Machine-learning estimates, not calculations

| compound | theory | remark | result |
|---|---|---|---|
| Pbcn FeAl3Si2(100) on I4/mmm La2BiO2(103) | ML-r2SCAN+rVV10 | - | work of separation (WoS) 1.34 J/m^2 |
| Ag(111)/Ta5Si3(110) junction | ML-r2SCAN+rVV10 | - | work of separation (WoS) 2.81 J/m^2 |
| Pm-3m VTc(100) on C2/m BaBiO3(111) | ML-r2SCAN+rVV10 | this method failed a lab check: work of separation | work of separation (WoS) 4.05 J/m^2 |
| LaCuOS(102)/GaAs(100) junction | ML-r2SCAN+rVV10 | - | work of separation (WoS) 0.98 J/m^2 |
| Fd-3m LaMg2(110) on Pm-3m FeRh(100) | ML-r2SCAN+rVV10 | - | work of separation (WoS) 3.12 J/m^2 |
| Fddd TiSi2(001) on P4/mmm CuAu(001) | ML-r2SCAN+rVV10 | - | work of separation (WoS) 3.44 J/m^2 |
| Ti2O(0001)/YPO4(110) junction | ML-r2SCAN+rVV10 | this method failed a lab check: work of separation | work of separation (WoS) 2.05 J/m^2 |
| InAs(110)/KErTe2(10-14) junction | ML-r2SCAN+rVV10 | - | work of separation (WoS) 0.49 J/m^2 |
| cubic C(110)/As2Se3(010) junction | ML-r2SCAN+rVV10 | - | work of separation (WoS) 1.05 J/m^2 |
| Mg(0001)/ZnO(0001)B junction | ML-r2SCAN+rVV10 | this method failed a lab check: work of separation | work of separation (WoS) 2.32 J/m^2 |
| Nb5N6(0001)/ErMg(100) junction | ML-r2SCAN+rVV10 | - | work of separation (WoS) 3.19 J/m^2 |
| I41/amd Sn(100) on Cmce Ga(111) | ML-r2SCAN+rVV10 | - | work of separation (WoS) 1.2 J/m^2 |
| BaNb4O6(100)/Co2FeAl(100) junction | ML-r2SCAN+rVV10 | - | work of separation (WoS) 4.54 J/m^2 |
| Sc(0001) on top of Sr-terminated SrMoO3(001) | ML-r2SCAN+rVV10 | this method has passed no lab check, and failed one on pairs that react | interfacial cleavage energy 1.86 J/m^2 |
| TaN(10-11) [P-62m]/NiGe(001) junction | ML-r2SCAN+rVV10 | - | work of separation (WoS) 2.51 J/m^2 |
| Sr2Nb2O7(010)/ZnSiAs2(101) junction | ML-r2SCAN+rVV10 | - | work of separation (WoS) 0.48 J/m^2 |
| NiSb2(101)/Mg2Si(110) junction | ML-r2SCAN+rVV10 | this method failed a lab check: work of separation | work of separation (WoS) 1.26 J/m^2 |
| Yb(110)/SrRuO3(010) junction | ML-r2SCAN+rVV10 | - | work of separation (WoS) 4.26 J/m^2 |
| P-62m TaN(10-11) on Pm-3m YAg(110) | ML-r2SCAN+rVV10 | - | work of separation (WoS) 2.91 J/m^2 |
| LaZn(110)/PdHg(111) junction | ML-r2SCAN+rVV10 | - | work of separation (WoS) 2.75 J/m^2 |
| ScNi2(100)/Nb3B2(110) junction | ML-r2SCAN+rVV10 | - | work of separation (WoS) 4.32 J/m^2 |
| RbLuSe2(10-14)/CaCd2Sb2(0001) junction | ML-r2SCAN+rVV10 | - | work of separation (WoS) 0.59 J/m^2 |
| AuZn(100)/ThCl4(101) junction | ML-r2SCAN+rVV10 | this method failed a lab check: work of separation | work of separation (WoS) 0.31 J/m^2 |
| HfSe2(0001)/ZnGeO3(0001) junction | ML-r2SCAN+rVV10 | - | work of separation (WoS) 0.41 J/m^2 |
| F-43m CdS(100) on Fm-3m Mg2Sn(111) | ML-r2SCAN+rVV10 | - | work of separation (WoS) 1.27 J/m^2 |
| MoB(001)/MnAs(10-10) junction | ML-r2SCAN+rVV10 | - | work of separation (WoS) 2.3 J/m^2 |
| MgTe2(100)/MgS(100) junction | ML-r2SCAN+rVV10 | - | work of separation (WoS) 0.34 J/m^2 |
| CuPd(110) on top of Ta2Si(112) | ML-r2SCAN+rVV10 | this method has passed no lab check, and failed one on pairs that react | interfacial cleavage energy 4.01 J/m^2 |
| Os(0001) on LaOCl(001) (matlockite structure) | ML-r2SCAN+rVV10 | this method failed a lab check: a work of adhesion's change between two substrates | interfacial cleavage energy 0.67 J/m^2 |
| PdS2(001)/LiF(100) junction | ML-r2SCAN+rVV10 | - | work of separation (WoS) 0.28 J/m^2 |
| ZrNi3(10-11)/TiS3(10-1) junction | ML-r2SCAN+rVV10 | this method failed a lab check: work of separation | work of separation (WoS) 3.09 J/m^2 |
| ErMg(100)/ferroelectric orthorhombic ZrO2(100) junction | ML-r2SCAN+rVV10 | this method failed a lab check: work of separation | work of separation (WoS) 3.01 J/m^2 |